# Values estimated by a neural network for materials that may not exist

an ML model of the study of a defect (r²SCAN+rVV10, against HSE06's band edges) run on rhombohedral Cs2HfPt3Te6 [R-3m, No. 166], hydrogen interstitial (remark: further charges may be stable) finished: formation energy of the defect with the Fermi level at mid-gap, under growth conditions that favour it = 1.56 eV
ML-r²SCAN+rVV10 with HSE06 band edges run on orthorhombic niobium(V) oxide [Pmmn, No. 59], lutetium substituting for niobium, under the most favorable growth conditions for the defect (remark: further charges may be stable) finished: formation energy with the Fermi level at midgap = 2.26 eV
ML-r²SCAN+rVV10 with HSE06 band edges run on rhombohedral selenium [R-3, No. 148], substitutional arsenic impurity, under the most favorable growth conditions for the defect (remark: further charges may be stable) finished: formation energy with the Fermi level at midgap = 0.66 eV
ML-r²SCAN with HSE06 band edges run on triclinic Ag4B3GaSe8 [P-1, No. 2], boron-site vacancy, under the most favorable growth conditions for the defect (remark: further charges may be stable) finished: formation energy with the Fermi level at midgap = 0.71 eV
an ML model of the study of a defect (r²SCAN, against HSE06's band edges) run on orthorhombic Ag2GeS3 [Cmc21, No. 36], carbon substituting for germanium (remark: further charges may be stable) finished: formation energy of the defect with the Fermi level at mid-gap, under growth conditions that favour it = 1.69 eV
ML-r²SCAN with HSE06 band edges run on tetragonal magnesium orthotitanate, fluorine substituting for oxygen, under the most favorable growth conditions for the defect (remark: further charges may be stable) finished: formation energy with the Fermi level at midgap = -1.13 eV
ML-r²SCAN+rVV10 with HSE06 band edges run on cubic GeSc2Se4 [Fd-3m, No. 227], titanium substituting for scandium, under the most favorable growth conditions for the defect (remark: further charges may be stable) finished: formation energy with the Fermi level at midgap = 0.30 eV
an ML model of the study of a defect (r²SCAN+rVV10, against HSE06's band edges) run on LiMgBeAl2PTe4 [P21], interstitial Li (remark: further charges may be stable) finished: formation energy of the defect with the Fermi level at mid-gap, under growth conditions that favour it = 0.60 eV
ML-r²SCAN with HSE06 band edges run on monoclinic strontium dialuminate [C2/c, No. 15], carbon substituting for oxygen, under the most favorable growth conditions for the defect (remark: further charges may be stable) finished: formation energy with the Fermi level at midgap = 4.01 eV
ML-r²SCAN with HSE06 band edges run on chalcopyrite Sb2SiZn, zinc-site vacancy, under the most favorable growth conditions for the defect (remark: further charges may be stable) finished: formation energy with the Fermi level at midgap = 0.61 eV
ML-r²SCAN+rVV10 with HSE06 band edges run on rhombohedral Ca4Se3Te [R3m, No. 160], selenium-site vacancy, under the most favorable growth conditions for the defect (remark: further charges may be stable) finished: formation energy with the Fermi level at midgap = 0.97 eV
ML-r²SCAN with HSE06 band edges run on orthorhombic HgLi2Se4Si3Te6 [Pmn21, No. 31], selenium-site vacancy, under the most favorable growth conditions for the defect (remark: further charges may be stable) finished: formation energy with the Fermi level at midgap = 0.87 eV
ML-r²SCAN with HSE06 band edges run on cubic Hf3Mg2Se8 [P213, No. 198], ruthenium substituting for selenium, under the most favorable growth conditions for the defect (remark: further charges may be stable) finished: formation energy with the Fermi level at midgap = 2.96 eV
ML-r²SCAN with HSE06 band edges run on tetragonal barium molybdate [I41/a, No. 88], oxygen-site vacancy, under the most favorable growth conditions for the defect (remark: further charges may be stable) finished: formation energy with the Fermi level at midgap = 0.77 eV
ML-r²SCAN with HSE06 band edges run on rhombohedral Ba3O4Sr [R-3m, No. 166], strontium-site vacancy, under the most favorable growth conditions for the defect (remark: further charges may be stable) finished: formation energy with the Fermi level at midgap = 0.63 eV
ML-r²SCAN+rVV10 with HSE06 band edges run on Mg2CdZnS4 [I-42m], Ag on Mg's site, in the growth that favours it most (remark: further charges may be stable) finished: formation energy with the Fermi level at midgap = 0.53 eV
ML-r²SCAN with HSE06 band edges run on orthorhombic BaO4Sc2 [Pna21, No. 33], europium substituting for barium, under the most favorable growth conditions for the defect (remark: further charges may be stable) finished: formation energy with the Fermi level at midgap = -0.24 eV
ML-r²SCAN with HSE06 band edges run on tetragonal Ag2BeS4Sn [I-4, No. 82], erbium substituting for silver, under the most favorable growth conditions for the defect (remark: further charges may be stable) finished: formation energy with the Fermi level at midgap = 2.02 eV
an ML model of the study of a defect (r²SCAN+rVV10, against HSE06's band edges) run on HoLuSb2S6 [P21/m], F on S's site (remark: further charges may be stable) finished: formation energy of the defect with the Fermi level at mid-gap, under growth conditions that favour it = 0.86 eV
an ML model of the study of a defect (r²SCAN, against HSE06's band edges) run on monoclinic As4Cu4S3SeSi4 [Cm, No. 8], fluorine interstitial (remark: further charges may be stable) finished: formation energy of the defect with the Fermi level at mid-gap, under growth conditions that favour it = 1.59 eV
ML-r²SCAN+rVV10 with HSE06 band edges run on tetragonal AgInTe4Zn2 [I-42m, No. 121], nitrogen substituting for tellurium, under the most favorable growth conditions for the defect (remark: further charges may be stable) finished: formation energy with the Fermi level at midgap = 2.74 eV
an ML model of the study of a defect (r²SCAN+rVV10, against HSE06's band edges, with one trapped carrier's self-interaction removed) run on tetragonal Cd3GeTe4 [I-42m, No. 121], hydrogen interstitial (remark: further charges may be stable) finished: formation energy of the defect with the Fermi level at mid-gap, under growth conditions that favour it = 1.41 eV
ML-r²SCAN with HSE06 band edges run on orthorhombic Ag2ErS4Tb [Cmm2, No. 35], oxygen substituting for sulfur, under the most favorable growth conditions for the defect (remark: further charges may be stable) finished: formation energy with the Fermi level at midgap = 1.46 eV
ML-r²SCAN with HSE06 band edges run on Mg2Mo3O8 [P-1], N on O's site, in the growth that favours it most (remark: further charges may be stable) finished: formation energy with the Fermi level at midgap = 1.33 eV
ML-r²SCAN with HSE06 band edges run on tetragonal yttrium orthophosphate [I41/amd, No. 141], aluminum substituting for yttrium, under the most favorable growth conditions for the defect (remark: further charges may be stable) finished: formation energy with the Fermi level at midgap = 2.18 eV
an ML model of the study of a defect (r²SCAN, against HSE06's band edges) run on rhombohedral zinc metastannate [R3c, No. 161], nitrogen interstitial (remark: further charges may be stable) finished: formation energy of the defect with the Fermi level at mid-gap, under growth conditions that favour it = 5.06 eV
ML-r²SCAN+rVV10 with HSE06 band edges run on orthorhombic Ba2S4Ti [Pnma, No. 62], chlorine substituting for sulfur, under the most favorable growth conditions for the defect (remark: further charges may be stable) finished: formation energy with the Fermi level at midgap = 0.52 eV
ML-r²SCAN with HSE06 band edges run on monoclinic Ca2Li4MgN6Si2 [C2/m, No. 12], hydrogen interstitial, under the most favorable growth conditions for the defect (remark: further charges may be stable) finished: formation energy with the Fermi level at midgap = 1.44 eV
an ML model of the study of a defect (r²SCAN, against HSE06's band edges) run on melilite-type Be2GeLa2O7, chlorine interstitial (remark: further charges may be stable) finished: formation energy of the defect with the Fermi level at mid-gap, under growth conditions that favour it = 3.62 eV
an ML model of the study of a defect (r²SCAN, against HSE06's band edges) run on tetragonal BeCN2 [I-4m2, No. 119], hydrogen interstitial (remark: further charges may be stable) finished: formation energy of the defect with the Fermi level at mid-gap, under growth conditions that favour it = 1.94 eV
ML-r²SCAN with HSE06 band edges run on tetragonal ZGP [I-42d, No. 122], phosphorus-site vacancy, under the most favorable growth conditions for the defect (remark: further charges may be stable) finished: formation energy with the Fermi level at midgap = 1.75 eV
an ML model of the study of a defect (r²SCAN+rVV10, against HSE06's band edges, with one trapped carrier's self-interaction removed) run on ZrSnO3 [P21/c], N on O's site (remark: further charges may be stable) finished: formation energy of the defect with the Fermi level at mid-gap, under growth conditions that favour it = 1.56 eV